Surrogate-model predictions

| compound | method | remark | work of separation [J/m²] |
|---|---|---|---|
| Au(110)/LiI(111) junction | ML-predicted r2SCAN+rVV10 | this method failed a lab check: work of separation | 0.71 |